Crystal & Functional & Barrier height for holes going from TiPtGe to LaNbO$_{4}$ [eV] \\
\hline
TiPtGe(100) (F-43m) on LaNbO$_{4}$(110) (C2/c) & ML-r2SCAN+rVV10 with HSE06 band edges & 3.37 \\